ML-hybrid DFT (HSE06) gives amorphous La61As39 oxynitride with 39% N (remark: a learned potential made the glass) an estimated gap with tail states of 3.49 eV.
ML-r²SCAN+rVV10 gives R-3m Y2C(0001) on P63mc ZnO(10-10) (remark: this method failed a lab check) a separation work of 2.90 J m⁻².